Estimates from a network trained on simulations (not first-principles results):

ML-HSE06 gives Na₃Mg(AsO₄)(CO₃) (space group P2₁/m) a heat of formation of -1.92 eV/atom.
ML-r²SCAN predicts that a (010)-oriented surface of CaY₂Zn₆Si₆ (space group Cmmm) has an electron work function of 4.05 eV.
an ML model of a dielectric-dependent hybrid+SOC gives the interface of LaInO₃ with Ba₀.₅Sr₀.₅HfO₃ grown on BaTiO₃(001) (remark: this method failed a lab check) a CBO (Ba₀.₅Sr₀.₅HfO₃ relative to LaInO₃) of 0.39 eV.
ML-r2SCAN with HSE06 band edges gives the WIr₃/Si(111) contact (remark: this method failed a lab check) an n-SBH of 0.67 eV.
ML-r2SCAN+rVV10 predicts that NaAc₃GeTe₃ (space group Pm3̄m) has a predicted band-gap energy of 0.00 eV.
ML-r2SCAN with HSE06 band edges predicts that a V_As center in AlTe₃AsO₁₀ (space group C2/m) (remark: further charges may be stable) has a (0/1-) level relative to the valence band maximum of 1.09 eV.
ML-r²SCAN predicts that (Ce,Tl)Ox-inserted amorphous SiO₂/HfO₂ (inserted cations: 50% Ce, 50% Tl) (remark: a learned potential made the glass; this method failed a lab check; the HfO2 is largely crystalline) has a threshold-voltage change (ΔVTH) of -0.683 V.
ML-r2SCAN+rVV10 gives Al and In on each other's sites in InAlSb2 (space group R3m) (charge: 0) an antisite pair formation energy (nearby sites) of -0.11 eV.
ML-r²SCAN gives LiAgV₂O₄F₄ (space group P2/c) an average LTC at 300 K excluding isotope scattering, from r2SCAN Boltzmann transport calculations of 1.58 W m-1 K-1.
ML-r²SCAN gives the Pt₃Ga/InP(100) contact a specific interface energy γi of 0.20 J/m².
ML-r²SCAN gives a dilute Fe solute in Ru (space group Fm-3m) a heat of solution ΔH_sol from the pure element of 0.23 eV.
ML-HSE06+SOC predicts that In0.4375Al0.5625Sb/GaAs0.4375Sb0.5625 on InAs(001) (remark: this method failed a lab check) has a VBO (In₀.₄₃₇₅Al₀.₅₆₂₅Sb relative to GaAs₀.₄₃₇₅Sb₀.₅₆₂₅) of 0.01 eV.